Compound  Symmetry  Theory  Plasma frequency ωp [eV]
NiCoSi  No. 189  ML-r²SCAN  2.3
Y4Sc28V8Zn21Cu3  No. 1  ML-r²SCAN  1.3
Na2Sb3C9  No. 10  ML-r²SCAN  3.9
TaRuPd2  No. 123  ML-r²SCAN  4.5
Ba2Sr3InAl5  R3m  ML-r²SCAN  2.1
CrMnCuAl2B2  No. 123  ML-r²SCAN  2.9
La3Mg4ZnAg  No. 107  ML-r²SCAN  2.8
SrMoCoP2  No. 119  ML-r²SCAN  2.7
ordered In3.75Ga0.25Sn  No. 123  ML-r²SCAN  8.5
Sr10Zn12Ag15Ge8Au5  No. 115  ML-r²SCAN  3.8
LaAg2Al4  No. 65  ML-r²SCAN  5.1
Mo12NiZn3  No. 47  ML-r²SCAN  3.4